Mg₃Ti on top of hafnium silicate by ML-r2SCAN (remark: a learned potential made the glass) -> unrelaxed work of separation 1.44 J/m²
ZnMnO2 in I-42d by ML-r2SCAN+U (remark: without LO-TO splitting) -> top optical phonon 519 cm⁻¹
GaAlP2 in Pna21, (100) surface by ML-r2SCAN+rVV10 -> surface energy 1.00 J/m²
CsAg₅Te₃ in P4₂/mnm, #136, Ac dopant on an Ag site by ML-DD-RSH-CAM (remark: further charges may be stable) -> transition level above valence band (+1/0) 0.65 eV
ScWIn in Pmma, #51 by ML-r2SCAN -> bulk modulus 111 GPa
RhPb on BAs(001) by ML-r2SCAN with HSE06 band edges (remark: this method failed a lab check) -> electron barrier 1.48 eV
NaBaAsNbO₅N in P4mm, #99 by ML-r2SCAN+rVV10 -> shear modulus 61 GPa
Cs₂ZnIn₂ in P3̄m1, #164 by ML-r2SCAN -> energy of formation -0.15 eV per atom
Au(001) on Na2O(111) (antifluorite structure) by ML-r2SCAN+rVV10 (remark: this method failed a lab check) -> work of separation 0.69 J/m²
nitrosonium hexafluoroarsenate in Pc, #7 by ML-r2SCAN+rVV10 -> estimated band gap 3.10 eV
cubic barium fluoride (110)/cubic silicon(110) junction, coincidence cell 4 by ML-r2SCAN+rVV10 with HSE06 band edges -> valence offset (film less substrate) -5.49 eV
Ba10Mg2Ag10Pt3 in P4bm by ML-r2SCAN -> plasma frequency 2.57 eV
Sr₄MgZnAs₄ in P2₁, #4 by ML-r2SCAN -> bulk modulus 44.0 GPa
Pm-3m ScRh3(100) on I4/mcm CsN3(100) by ML-r2SCAN+rVV10 (remark: this method failed a lab check) -> work of separation 0.89 J/m²
ZnGaBO₄ in P1̄, #2 by ML-HSE06 -> estimated band gap 4.99 eV
TiWO₄ in I4₁md, #109, (110) surface plane by an ML model of the study of adsorption in HSE06+D4 (starting from r2SCAN's structures) -> adsorption energy of H by HSE06+D4 -0.34 eV
silicon-boron-phosphorus glass (55 at.% Si, 39 at.% B and 6 at.% P) by ML-r2SCAN (remark: a learned potential made the glass; the modulus is about 15% above a fully relaxed glass's) -> Young's modulus 116 GPa
Y₂Si₃O₉ in P6₃/m, #176, O-site vacancy by ML-r2SCAN with HSE06 band edges (remark: further charges may be stable) -> transition level above valence band (0/-1) 6.48 eV
ZrZn2 on AlN(0001) by ML-r2SCAN -> interface energy 1.29 J/m²
lanthanum gallate/LaScS₃ on a (001) BaHf₀.₂₅Sn₀.₇₅O₃ substrate by an ML model of a dielectric-dependent hybrid+SOC (remark: this method failed a lab check) -> hole barrier from the first layer into the second -0.07 eV
U₃Cu₂Sb₃ in P6₃/mmc, #194, (0001) surface plane by ML-r2SCAN -> surface energy 1.06 J/m²
Fm-3m Ir(100) on Pnma BaBr2(001) by ML-r2SCAN+rVV10 with HSE06 band edges (remark: this method failed a lab check) -> electron barrier 2.27 eV
crystalline OsTi on top of hafnium oxide by ML-r2SCAN (remark: a learned potential made the glass) -> unrelaxed work of separation 3.84 J/m²
copper metaborate in C2/c, #15, (100) surface plane, from the bulk band edges by ML-HSE06 -> ionization potential 8.47 eV
Ge₂Ta₉S₆ in P6̄2m, #189 by ML-PBEsol -> shear modulus 56 GPa
Ag₂ZrO₃ in Cc, #9 by ML-r2SCAN -> mean electron mass 0.57 electron masses
film of orthorhombic V₂MoO₈(010) on orthorhombic barium magnesium fluoride (010) by ML-r2SCAN+rVV10 (remark: this method failed a lab check) -> work of separation 0.54 J/m²
SrAu2SnSe4 in P1 by ML-r2SCAN -> shear modulus 8.2 GPa
ZnY₄Sb₄Te in R3m, #160 by ML-HSE06+D3 -> estimated band gap 0.00 eV
Sr₂MnH₈S₇O₂₅ in Pnma, #62 by ML-r2SCAN+rVV10 -> mean electron mass 0.73 electron masses
Ca3Ni8Au in R3m by ML-r2SCAN -> plasma frequency 2.83 eV
orthorhombic dicalcium stannide (100)/silver gallium oxide (112̄0) (R3̄m) junction by ML-r2SCAN+rVV10 with HSE06 band edges -> valence offset (film less substrate) 2.18 eV